Estimates for ideal, clean interfaces

Pm-3n Nb3Pt(100) on Fm-3m YB12(110) by estimated r²SCAN+rVV10 => work of separation 4.9 J/m²
I-42d AgGaS2(101) on R-3m SrCN2(01-12) by estimated r²SCAN+rVV10 => work of separation 0.7 J/m²